Estimated by a model fitted to DFT

cubic TiRu(111)/cubic CaF2(111) / surrogate r2SCAN+rVV10 (remark: this method failed a lab check: work of separation) / work of separation 0.86 J/m²
cubic Pt(111)/rhombohedral LaCuO3(10-14) / surrogate r2SCAN+rVV10 / work of separation 2 J/m²
spinel-structured ZnAl2O4(001) with a La(001) overlayer / surrogate r2SCAN+rVV10 (remark: this method failed a lab check: a work of adhesion's change between two substrates) / work of separation 1.68 J/m²
Cmcm ScGe2(010) on P63/mmc Ta4AlC3(0001) / surrogate r2SCAN+rVV10 / work of separation 4.41 J/m²
monoclinic Co2Al9(001)/cubic Nb(110) / surrogate r2SCAN+rVV10 / work of separation 3.94 J/m²
tetragonal Dy2O2Te(101)/rhombohedral YOF(0001) / surrogate r2SCAN+rVV10 / work of separation 0.65 J/m²
P63/mmc Ti(0001) on Fm-3m Ac(111) / surrogate r2SCAN+rVV10 / work of separation 2.59 J/m²
orthorhombic TlF3(010)/tetragonal AgGaTe2(110) / surrogate r2SCAN+rVV10 / work of separation 0.8 J/m²
cubic YNiSb(110)/orthorhombic RuSb2(110) / surrogate r2SCAN+rVV10 / work of separation 1.86 J/m²
cubic TmMg(100)/tetragonal MnIr(112) / surrogate r2SCAN+rVV10 / work of separation 3.57 J/m²
tetragonal Pt2Si(100)/cubic TlBr(100) / surrogate r2SCAN+rVV10 (remark: this method failed a lab check: work of separation) / work of separation 0.61 J/m²
cubic GaAs(110)/rhombohedral KDyS2(0001) / surrogate r2SCAN+rVV10 / work of separation 0.2 J/m²